Estimates, from a fitted model

Summary
Rb7Br3O2
ML-estimated high-frequency dielectric constant: 2.6

Summary
the strontium iron phosphide SrFe4P12
ML-estimated high-frequency dielectric constant: 24

Summary
CsGdP4
ML-estimated high-frequency dielectric constant: 7.0

Summary
the cesium gallium cobalt fluoride CsGa2CoF9
ML-estimated high-frequency dielectric constant: 2.5